BN(100) [F-43m]/ZnAl2O4(110) [Fd-3m] heterojunction by ML-r2SCAN+rVV10 with HSE06 band edges -> valence-band offset (film minus the substrate) 1.88 eV
La6Ir3Cd [P21/m] by ML-r2SCAN+rVV10 -> G 14.6 GPa
In0.5Ga0.5As0.75P0.25/InP heterostructure, strained to InP (001) by ML-HSE06 + SOC (remark: this method failed a lab check) -> valence-band offset (first layer minus the second layer) 0.39 eV
orthorhombic Al2EuSe4 [Fdd2, No. 43] by ML-HSE06 -> predicted VBM–CBM gap 2.83 eV
SiS2(100) [Ibam]/BN(0001) [P63/mmc] heterojunction by ML-r2SCAN+rVV10 with HSE06 band edges -> valence-band offset (film minus the substrate) -0.20 eV
Ni3Pd3Pt2 [P63/mmc] by ML-r²SCAN -> enthalpy of formation -0.02 eV atom⁻¹
monoclinic Cl2Cs6I2S [C2/m, No. 12] by ML-r2SCAN+rVV10 -> predicted VBM–CBM gap 2.38 eV
AuIn32As7P24 [Cmm2], (130) surface by ML-r²SCAN -> surface energy σ 0.68 J/m²
tetragonal In2NiRu [P4/mmm, No. 123] by ML-PBEsol -> ρ(300 K) 8.3 μΩ cm
orthorhombic Cu7SbSe5 [Cmcm, No. 63] by ML-r2SCAN+rVV10 -> G 21.1 GPa
amorphous Y21Zn79 by ML-r²SCAN (remark: a learned potential made the glass; the modulus is about 15% above a fully relaxed glass's) -> Young's modulus of elasticity 70 GPa
amorphous WO3-SnO2 (49 mol% SnO2, balance WO3) by ML-r2SCAN+rVV10 (remark: a learned potential made the glass) -> Young's modulus of elasticity 64 GPa